Estimates for ideal, clean interfaces

Calculations on a zinc orthostannate (001) [spinel (100)]/titanium dioxide (110) (P4_2/mnm) junction with ML-estimated r²SCAN+rVV10 yield an ideal work of separation of 0.8 J/m2.
With ML-estimated r²SCAN+rVV10, we obtain for cerium(111) deposited on tugarinovite-structured tungsten dioxide (111) (remark: this method has passed no lab check, and failed one on pairs that react) an ideal work of separation of 2.6 J/m2.
Calculations on a silver(100)/aluminum(110) junction with ML-estimated r²SCAN+rVV10 yield an ideal work of separation of 1.9 J/m2.
Calculations on lanthanum(001) deposited on FeB-structured titanium monosilicide (110) with ML-estimated r²SCAN+rVV10 (remark: this method has passed no lab check, and failed one on pairs that react) yield an ideal work of separation of 2.3 J/m2.
With ML-estimated r²SCAN+rVV10, we obtain for I-43d Cu15Si4(110) on P-3m1 Co2AlSi2(11-20) an ideal work of separation of 3.1 J/m2.
Calculations on a Ni3Sn4(100)/CaMg2Sb2(0001) junction with ML-estimated r²SCAN+rVV10 (remark: this method failed a lab check: work of separation) yield an ideal work of separation of 1.7 J/m2.
Calculations on calcium(001) deposited on B-ended aluminium diboride-structured vanadium diboride (0001) with ML-estimated r²SCAN+rVV10 (remark: this method has passed no lab check, and failed one on pairs that react) yield an ideal work of separation of 3 J/m2.
Calculations on a tantalum digermanide (0001)/xenon(111) junction with ML-estimated r²SCAN+rVV10 (remark: this method failed a lab check: work of separation) yield an ideal work of separation of 0.3 J/m2.
Calculations on a ZrMo2(111)/molybdenum(111) junction with ML-estimated r²SCAN+rVV10 yield an ideal work of separation of 5.1 J/m2.
With ML-estimated r²SCAN+rVV10, we obtain for nickel(001) deposited on MnP-structured nickel germanide (111) (remark: this method has passed no lab check, and failed one on pairs that react) an ideal work of separation of 3.7 J/m2.
With ML-estimated r²SCAN+rVV10, we obtain for an iron(111)/iron diselenide (010) junction (remark: this method failed a lab check: work of separation) an ideal work of separation of 2.3 J/m2.
Calculations on an AlB2-type yttrium disilicide (10-11)/iridium(110) junction with ML-estimated r²SCAN+rVV10 yield an ideal work of separation of 4.7 J/m2.